Estimates for ideal, clean interfaces

| compound | method | remark | work of interfacial separation [J/m^2] |
|---|---|---|---|
| cubic thorium mononitride (100)/cubic potassium selenide (110) | ML-r²SCAN+rVV10 | this method failed a lab check: work of separation | 0.68 |